Estimated by a model fitted to DFT

With ML-estimated r2SCAN+rVV10, we obtain for Fm-3m Rh2P(110) on Fm-3m Ca(111) a work of separation (WoS) of 2.9 J/m2.
Calculations on HfB12(110) on Mo3Te4(01-12) with ML-estimated r2SCAN+rVV10 yield a work of separation (WoS) of 1.4 J/m2.
With ML-estimated r2SCAN+rVV10, we obtain for Si-ended Mo3Si(110) (A15 type) with a CuPd(110) overlayer (remark: this method has passed no lab check, and failed one on pairs that react) an interfacial cleavage energy of 3.8 J/m2.
With ML-estimated r2SCAN+rVV10, we obtain for I4/mmm TiAl3(112) on Cmce BaSiN2(010) (remark: this method failed a lab check: work of separation) a work of separation (WoS) of 0.5 J/m2.